Estimates, from a fitted model

Columns: ML-estimated band gap energy [electronvolts]; ML-estimated heat of formation [eV per atom]; ML-estimated zero-frequency dielectric constant; ML-estimated bulk modulus [GPa]
Te2As3HO12 | 4.10 -1.25 13 46
Ag0.8Cs0.2F3 | 1.76 -1.26 6.0 18
NbAgS0.25Se1.75O7 | 3.06 -1.46 26 44
CsCeSnO4 | 3.02 -2.70 15 78
Ga0.98Sb0.02Te | 1.50 -0.52 11 31
NaNdFe4S8 | 0.65 -0.96 15 47
Tb5O7 | 4.34 -3.87 13 140
Gd(AgS)3 | 1.76 -0.91 16 61
K0.98Rb0.02ReO4 | 4.46 -1.91 5.2 22
Sn0.62Al0.38O2 | 4.34 -2.37 11 220
Sr4Ge3S9Cl2 | 2.92 -1.57 10 37
Cu0.55Au0.16Pt0.24InTe2 | 0.76 -0.34 15 44
RbHoHgSe3 (Cmcm) | 2.37 -1.37 14 31
In2CuC4N4 | 3.17 0.31 5.1 29
Tl2Ga2SiSe6 | 2.25 -0.64 15 26
Mg2ScN2Cl | 3.21 -1.67 17 100
Y6TeSe3O8 | 1.88 -3.04 16 90
Cs2RbBiCl6 | 3.34 -1.79 10 15
Nd3Mg0.5Ge0.03Si0.97S7 | 2.70 -1.92 16 68
Cr2Li3P3Se12 | 1.19 -0.61 10 26
K2TlSnO4 | 2.55 -1.58 11 59
La3AsO7 | 4.68 -3.22 18 110
SnS0.86Se1.14 | 1.54 -0.47 16 32
Ca3Co2S5Cl2 | 1.47 -1.63 11 47
Pb0.76Sn0.24Se | 0.06 -0.48 280 51
Cd2GdGaO5 | 3.13 -2.25 14 130
PrTe4Cu | 0.37 -0.80 19 47
ErCo2Se3 | 0.66 -0.96 17 67
ZrHg3NF7 | 3.51 -2.13 20 56
Ca3GaS3.21O0.79Cl | 3.88 -2.22 11 50
CsSe2IO7 | 3.83 -0.95 12 23
Dy2CdCu2P4S14 | 2.30 -0.84 11 40